# Estimates from a network trained on simulations (not first-principles results)

Q: What does ML-hybrid DFT (HSE06) give for rhombohedral CaCr₂ZrO₆ (space group R3)?
A: The estimated electronic band gap is 4.45 eV.

Q: What does ML-DFT (r2SCAN) give for the (01-1) surface of SrSm2O4 (space group P-1)?
A: The surface formation energy is 0.90 J/m^2.

Q: What does ML-DFT (r2SCAN) give for a Ti₃Ga/ZnS(001) Schottky contact?
A: The specific interface energy γ_i is -0.31 J/m^2.

Q: What does ML-DD-RSH-CAM give for Cr_{La} in monoclinic La₂CrO₆ (space group C2/c) (remark: further charges may be stable)?
A: The E(+/0) - E_VBM is 1.76 eV.

Task: estimate the ML-DFT (r2SCAN) result for crystalline W on amorphous ZrO2 (remark: a learned potential made the glass; this method failed a lab check).
Answer: Φ_m,eff 3.97 eV

Q: What does ML-DFT (r2SCAN) give for TaTc on top of ZrO₂ (remark: a learned potential made the glass; this method failed a lab check)?
A: The Φ_m,eff is 4.01 eV.

Task: estimate the ML-DFT (r2SCAN) result for orthorhombic MgIrPdGa (space group Pmmm).
Answer: free-carrier plasma frequency 5.29 eV

Task: estimate the ML-DFT (r2SCAN) result for Sr4PdAu (space group C2/c).
Answer: formation energy -0.49 eV per atom

Task: estimate the ML-DFT (r2SCAN) result for amorphous silicon strontium oxynitride (Sr/(Si+Sr) = 0.29, N/(N+O) = 0.32) (remark: a learned potential made the glass).
Answer: formation energy -2.41 eV per atom

Q: What does ML-r2SCAN+rVV10 give for V₂NiS₆ in bilayer form (remark: this method failed a lab check)?
A: The separation work is 0.356 J/m^2.

Q: What does ML-r2SCAN+rVV10 give for Zn2ScSbN4 (space group Pc)?
A: The formation energy is -0.53 eV per atom.

Q: What does ML-r2SCAN+rVV10 give for single-layer PbI₂ on a Rh(110) electrode?
A: The unrelaxed interfacial cleavage energy is 1.74 J/m^2.